Machine-learning estimates, not calculations

According to ML-estimated r²SCAN+rVV10, a rhombohedral KNdTe2(10-14)/orthorhombic SrCaSi(100) stack has a work of separation of 0.74 J/m².
At the ML-estimated r²SCAN+rVV10 level, a fcc Cu(111)/orthorhombic HfSi2(010) stack shows a work of separation of 3.19 J/m².